Task: estimate the ML-r2SCAN+rVV10 result for RuO₄ [C2/c].
Answer: electron effective mass 3.2 mₑ

Task: estimate the ML-r2SCAN+rVV10 result for CaLa₂BiN [P4/mmm].
Answer: bulk modulus 71 GPa

Task: estimate the ML-r2SCAN meta-GGA result for the (114) surface plane of Ni₈Al [I4/mmm].
Answer: surface energy γ 2.22 J/m^2

Q: What does ML-r2SCAN meta-GGA give for Cs2Zn2BeTe4 [Ibam]?
A: The bulk modulus is 21.3 GPa.

Q: What does ML-r2SCAN with hybrid band edges give for the Si/a-P₀.₈Y₀.₂O₂.₃ interface (remark: a learned potential made the glass; this method failed a lab check)?
A: The conduction-band offset (P₀.₈Y₀.₂O₂.₃ minus Si) is 3.80 eV.

Q: What does ML-r2SCAN+rVV10 give for the (001) surface plane of Sr₃GeSb₂Te₉Mo [P2₁]?
A: The E_vac − E_VBM is 5.06 eV.

Q: What does ML-r2SCAN meta-GGA give for NiSn on amorphous HfO2 (remark: a learned potential made the glass)?
A: The work of adhesion W_ad for rigid separation is 0.39 J/m^2.

Q: What does ML-r2SCAN+rVV10 with HSE06 band edges give for Ta₂O₅ (100) with a Tl (0001) overlayer?
A: The Φ_Bn is 0.36 eV.